Calculated results with some random noise added

Q: What does approximate DFT-HSE06 give for the vacancy-La pair (V_O–La_Hf) in ferroelectric orthorhombic hafnium dioxide?
A: The transition level below conduction band (+1/0) is 2.39 eV.